Machine-learning estimates, not calculations

Formula; Space group; Case; Method; Binding energy E_b (neutral pair from neutral constituents, positive means attraction) [eV]
diamond-cubic Ge; Fd-3m; manganese–hydrogen defect pair (Mn_Ge–H_i); ML-predicted HSE; 1.31